# Output of a DFT surrogate for possibly hypothetical materials

We ran ML-r2SCAN on Mg3PtAu5 [P63/mcm] and found that its bare conduction-electron plasma energy Ep is 5.8 eV.
When Nb1 S2 Ti2 [No. 15] is calculated with ML-r2SCAN, the bare conduction-electron plasma energy Ep is 2.9 eV.